Rough figures, taken from calculations and perturbed at random

## β-Ga2O3 [C2/m], Ca on Ga's site next to a vacancy of O
approximate hybrid DFT (HSE06) results
trap level Et − Ev (+/-): 3.02 eV

## HfZrO4 [Pc], La on Hf's site next to Sr on Hf's site, an ordered alloy
approximate hybrid DFT (HSE06) results
pairing energy (energy cost of separating the pair) for EF = Ev + Eg/2: -0.65 eV

## 4H-silicon carbide, interstitial vanadium diffusion, neutral charge state, unpaired electrons: 1
approximate DFT (r2SCAN) results
remark: The lowest form's or the saddle's largest moves, in the smaller cell and then in HSE06, add up to over 0.8 Å, so HSE06's value is less sure
migration barrier in the (0 0 1) plane: 3.2 eV

## baddeleyite-type hafnia, copper in an interstitial position neighboring strontium substituting for hafnium
approximate hybrid DFT (HSE06) results
pairing energy (energy cost of separating the pair) for EF = Ev + Eg/2: 0.95 eV